Machine-learning estimates for possibly hypothetical materials

1. HfTi3Ga4Ge3Pt12 in P4/mmm, tetragonal: ML-DFT-r2SCAN longitudinal sound speed 4.39 km/s
2. Mg3AuGa3Ge2 in P-62m, hexagonal: ML-DFT-r2SCAN longitudinal sound speed 4.15 km/s
3. KCrF4 in P2, monoclinic: ML-r²SCAN+U longitudinal sound speed 4.83 km/s
4. KCrCl4 in P21/c: ML-r²SCAN+U longitudinal sound speed 3.58 km/s
5. Si8In2Ge in C2/m: ML-DFT-r2SCAN longitudinal sound speed 6.03 km/s
6. Ra2(TeO2)(TeO3) in Pm: ML-DFT-r2SCAN longitudinal sound speed 3.10 km/s
7. C18H16NiN5O4 in P-1, triclinic: ML-r²SCAN+rVV10 longitudinal sound speed 4.08 km/s
8. La2NiIn in P4/mmm, tetragonal: ML-DFT-r2SCAN longitudinal sound speed 3.32 km/s
9. Sc3Al4Ge2 in Cmmm, orthorhombic: ML-DFT-r2SCAN longitudinal sound speed 6.47 km/s
10. La3Co3PdBi2 in P-62m, hexagonal: ML-DFT-r2SCAN longitudinal sound speed 3.57 km/s
11. Co25Al4 in I-43m, cubic: ML-DFT-r2SCAN longitudinal sound speed 5.83 km/s
12. HfZr3Mo4 in P4/mmm: ML-DFT-r2SCAN longitudinal sound speed 4.66 km/s
13. CaScAgSn2 in I-4m2: ML-DFT-r2SCAN longitudinal sound speed 3.87 km/s
14. Sr2ScNb in Amm2, orthorhombic: ML-DFT-r2SCAN longitudinal sound speed 3.43 km/s
15. YReSi4 in Pbam: ML-DFT-r2SCAN longitudinal sound speed 6.47 km/s
16. Na2S2O3 in P21/c, monoclinic: ML-r²SCAN+U longitudinal sound speed 4.57 km/s